Bi(0001) on BaSO4(001) (baryte structure) by ML-r²SCAN+rVV10 with HSE06 band edges → electron barrier height 4.30 eV
Ru(0001)/valentinite-type Sb$_2$O$_3$(100) interface by ML-r²SCAN+rVV10 with HSE06 band edges → electron barrier height 1.24 eV
Ru(0001)/olivine-type BeAl$_2$O$_4$(101) interface by ML-r²SCAN+rVV10 with HSE06 band edges → electron barrier height 4.71 eV
Cr(110)/ilmenite-type MgTiO$_3$(10$\bar{1}$4) interface by ML-r²SCAN+rVV10 with HSE06 band edges → electron barrier height 0.83 eV
Ta(110)/scheelite-type BaWO$_4$(001) interface by ML-r²SCAN+rVV10 with HSE06 band edges → electron barrier height 1.53 eV
Pt(111)/rock salt-type KCl(001) interface by ML-r²SCAN+rVV10 with HSE06 band edges → electron barrier height 3.73 eV
Ni(001)/pseudobrookite-type Ta$_3$N$_5$(011) interface by ML-r²SCAN+rVV10 with HSE06 band edges → electron barrier height 0.31 eV
CuPd(110)/Mg-terminated cubic perovskite-type KMgF$_3$(001) interface by ML-r²SCAN+rVV10 with HSE06 band edges → electron barrier height 4.93 eV
W(110)/ZrO2-terminated cubic perovskite-type BaZrO$_3$(001) interface by ML-r²SCAN+rVV10 with HSE06 band edges → electron barrier height 1.20 eV
Cu(001)/rhombohedral oxyfluoride-type YOF(0001) interface by ML-r²SCAN+rVV10 with HSE06 band edges → electron barrier height 3.02 eV
Pt(001) on KBr(001) (rock salt structure) by ML-r²SCAN+rVV10 with HSE06 band edges → electron barrier height 2.69 eV
Be(0001)/rhombohedral perovskite-type LaAlO$_3$(10$\bar{1}$4) interface by ML-r²SCAN+rVV10 with HSE06 band edges → electron barrier height 1.48 eV